crystal & symmetry & functional & result \\
\hline
SnBi3Ag3S8 & R-3m & ML-HSE06 hybrid DFT & estimated direct band gap with SOC 1.14 eV \\
HgAg2SiTeO3 & Cm & ML-r2SCAN+rVV10 and r2SCAN & magnitude of dh 6.33 pC/N \\
InTlSiS4 & Pnma & ML-r2SCAN with spin–orbit coupling & spin splitting ΔCB 0.0 meV \\
Sr2DyNbO6 & Pc & ML-r2SCAN shifted to the HSE06 gap & energy at which direct absorption first reaches 1 per micrometre 5.18 eV \\